Estimated by a model fitted to DFT

Task: estimate the surrogate HSE result for the complex formed by a substitutional Bi dopant and Fe at an interstitial site in Si-I.
Answer: complex binding energy (positive = bound) for Bi_Si (q = +1) + Fe_i (q = +1) -> (Bi_Si–Fe_i) (q = +2) -0.37 eV

Task: estimate the ML-estimated HSE result for the complex formed by Li substituting for Ga and Sn substituting for Ga in alpha-GaN.
Answer: complex binding energy (positive = bound) for Fermi energy at the valence band edge 0.21 eV

Task: estimate the estimated HSE result for the complex formed by As substituting for O and Cu at an interstitial site in orthorhombic HfO2 [Pca21, no. 29].
Answer: complex binding energy (positive = bound) for As_O (q = -1) + Cu_i (q = -3) -> (As_O–Cu_i) (q = -4) 0.54 eV

Q: What does ML-r²SCAN give for the Re–vacancy pair moving on the Zn sublattice in hexagonal ZnO [P63mc, no. 186] (wurtzite, q = 0)?
A: The migration barrier is 1.75 eV.